Approximate values: calculated results with some random noise added.

The pairing energy (positive means attraction) for neutral pair from neutral constituents obtained with approximate HSE06 hybrid DFT for the F-Be pair (F_C–Be_Si) in 4H-SiC (P63mc) is about 6.09 eV.
The approximate HSE06 hybrid DFT result for the pairing energy (positive means attraction) for neutral pair from neutral constituents of the S-Nb pair (S_O–Nb_Hf) in monoclinic HfO2 (remark: a level of Nb_Hf–S_O may be missing) is 0.6 eV.
In the case of S_Si at the a-Ti0.50(Si,Ge)0.50/Si0.5Ge0.5 interface (wide sample 1, layer 1, site 1, nearest neighbors: 2 Ge, 2 Si), the segregation energy with respect to a bulk site from approximate HSE06 + spin-orbit coupling is -2.53 eV.
When I-42m Zr3GeO8(101) on Imm2 SrSi6N8(110) is treated with approximate r2SCAN+rVV10 with HSE06 band edges, the conduction band offset Ec(Zr3GeO8) − Ec(SrSi6N8) is -0.39 eV.
